Ba2O4SnSr (P2/m) by ML-r2SCAN+rVV10 => Debye temp. 314 K
Ge2TaZr6 (P-62m) by ML-r²SCAN => Debye temp. 306 K
Ge2Pd2PtW2 (C2/m) by ML-r²SCAN => Debye temp. 273 K
Sc3V2Zn (Cmmm) by ML-r²SCAN => Debye temp. 381 K